These calculated values have been blurred a little, so none is exact.

The ΔSBH for electrons that approximate r2SCAN (VASP, relaxed, force limit: 0.01, spin orbit: False) assigns to In substituting for Si in plane 3 (site 4, 4 Si neighbors) at the a-Ti0.62Si0.38/Si interface, sample 1 is about 0.32 eV.
Note on Bi on Ge's site next to Bi on Ge's site in diamond-cubic Ge (Fd-3m): complex binding energy (neutral pair from neutral constituents, positive if bound) with approximate HSE06 is -0.32 eV.
Going by approximate HSE06 + SOC, the valence band offset (InP relative to In0.3125Al0.6875As) for the InP–InAlAs (In fraction 0.3125) heterointerface, strained to In0.3125Al0.6875As (001) should be 0.13 eV.
We consider the H-H pair (H_{i}–H_{i}) in quartz (SiO2) (P3_221), for which the approximate HSE06 complex binding energy (neutral pair from neutral constituents, positive if bound) is 4.43 eV.
The approximate HSE06 prediction for the complex binding energy (neutral pair from neutral constituents, positive if bound) of the N-Sc pair (N_{C}–Sc_{Si}) in 4H-SiC is about 3.79 eV.
Next is vacancy-mediated N diffusion on the O sublattice in polar orthorhombic HfO2 (Pca2_1, 1+ charge state), where approximate r2SCAN puts the highest TS energy among impurity hops at 0.93 eV.
The partition energy ΔE_part (GaAs − Ge) obtained with approximate r2SCAN for Na as an interstitial at the interface of GaAs on Ge(001) (1.55×10¹⁴ per cm²) is 0.13 eV.
As for S migration by the interstitial mechanism in Y2O3 (Ia-3, bixbyite, charge -2) (remark: In r2SCAN a form with the displaced host atom further from the guest, or the host further rearranged, lies up to 1.1 eV below the lowest compact form), the E_mig for 3D diffusion with approximate HSE06 comes out at about 1.3 eV.
The approximate r2SCAN data give the metastable E(-/2-) - E_VBM for Al on Si's site next to P on Si's site in ZrSiO4 (I41/amd) as 4.28 eV.
With approximate r2SCAN, the E_seg per defect for a Σ5 twist (100) grain boundary in Cu with S in hole 3 and C for its roomy atom and its tight atom taken out is -0.35 eV.
Result for the C-H pair (C_{O}–H_{i}) in bixbyite In2O3 (Ia-3) (remark: the host may rearrange around C_O–H_i(+5); C_O–H_i(+5) may not be converged; C_O(+6) may not be converged), approximate HSE06 level, complex binding energy (Fermi level in the middle of the gap, positive if bound): about -1.4 eV.
For vacancy-mediated Sb diffusion on the As sublattice in ordered zinc-blende In0.5Ga0.5As (P-4m2, 1+ charge state), the approximate HSE06 E_mig for 3D diffusion is about 2.2 eV.
Approximate r2SCAN puts the ΔE relative to the closest pair (lowest found, q = -1, d = 3.87 Å) for the Al-N pair (Al_{Sc}–N_{O}) in C-type Sc2O3 at about -0.01 eV.
If you need the complex binding energy ((Be_{Ga}-Zn_{Ga})′′ from Be_{Ga}′ + Zn_{Ga}′, positive if bound) for the Be-Zn pair (Be_{Ga}–Zn_{Ga}) in GaN, approximate r2SCAN gives about -0.5 eV.
Method: approximate r2SCAN; property: single-vacancy formation energy; structure: vacancy-mediated Mn diffusion on the Ir sublattice in Ir; value: about 1.58 eV.
For the Sr-Y pair (Sr_{La}–Y_{La}) in A-La2O3, the ΔE relative to the closest pair (lowest found, q = -1, d = 5.45 Å) expected from approximate r2SCAN is 0.02 eV.
